{"formula": "HfGe on GaN(000-1)", "xc": "ML-r2SCAN with HSE06 band edges", "remark": "this method failed a lab check", "electron Schottky barrier [eV]": 0.7}
{"formula": "Sr5Nb2O10", "sg": "C2", "xc": "ML-HSE06", "estimated band-gap energy [eV]": 4.6}
{"formula": "Hf1 O3 Sn1", "sg": "P2_1/c", "case": "N_O defect", "xc": "an ML model of the study of a defect (r2SCAN+rVV10, against HSE06's band edges, with one trapped carrier's self-interaction removed)", "remark": "further charges may be stable", "defect formation energy at mid-gap under the most favorable growth conditions [eV]": 1.6}
{"formula": "a-Zr–Al–Lu–O (26.7 at.% Zr, 5.2 at.% Al, 2.8 at.% Lu and 65.3 at.% O)", "xc": "ML-r2SCAN with HSE06's shift", "remark": "a learned potential made the glass; this method failed a lab check", "estimated Tauc optical gap [eV]": 5.2}
{"formula": "O4 Sn1 Zn2", "sg": "Imma", "case": "H_i defect", "xc": "an ML model of the study of a defect (r2SCAN, against HSE06's band edges)", "remark": "further charges may be stable", "defect formation energy at mid-gap under the most favorable growth conditions [eV]": 0.0}
{"formula": "a-Si–Mg–La–Al–O (15.6 at.% Si, 10.9 at.% Mg, 9 at.% La, 3.5 at.% Al and 60.9 at.% O)", "xc": "ML-r2SCAN", "remark": "a learned potential made the glass", "E_form [eV atom⁻¹]": -3.2}
{"formula": "Si(001) contacted by NiZn, with Au segregation", "xc": "ML-r2SCAN with HSE06 band edges", "remark": "this method failed a lab check", "electron Schottky barrier [eV]": 0.5}
{"formula": "a-Si–Ga–O (22.1 at.% Si, 13.5 at.% Ga and 64.4 at.% O)", "xc": "ML-r2SCAN+rVV10", "remark": "a learned potential made the glass", "E_form [eV atom⁻¹]": -2.6}
{"formula": "Pd3CdFe4O12", "sg": "Im-3", "xc": "ML-r2SCAN+U", "enthalpy of formation [eV atom⁻¹]": -1.2}
{"formula": "R-3m SrZrN2(10-14) on Pnma BaSi2O5(100)", "xc": "ML-r2SCAN+rVV10", "remark": "this method failed a lab check", "work of separation [J/m²]": 0.7}
{"formula": "a-Ga–La–O–N (35.9 at.% Ga, 6.8 at.% La, 43.5 at.% O and 13.7 at.% N)", "xc": "ML-HSE06", "remark": "a learned potential made the glass", "estimated E_gap (incl. tail states) [eV]": 3.5}
{"formula": "a-Ge–Ta–La–O–N (25.5 at.% Ge, 8.5 at.% Ta, 1.4 at.% La, 45.2 at.% O and 19.4 at.% N)", "xc": "ML-r2SCAN", "remark": "a learned potential made the glass", "E_form [eV atom⁻¹]": -1.8}